{"compound": "BaYCuO3", "space_group": "No. 12", "method": "ML-HSE06", "high-frequency relative permittivity": 4.06}
{"compound": "RaW3O10", "space_group": "No. 14", "method": "ML-HSE06, on the structure from r²SCANh", "high-frequency dielectric constant (HSE06)": 4.11}
{"compound": "GaRu5P4", "space_group": "No. 123", "method": "ML-r2SCAN", "bulk elastic modulus [GPa]": 235}
{"compound": "BaO2H2(001) (P21/c) with an Al(111) (Fm-3m) overlayer", "method": "ML-r²SCAN+rVV10 with HSE06 band edges", "remark": "this method failed a lab check", "n-type barrier height [eV]": 2.57}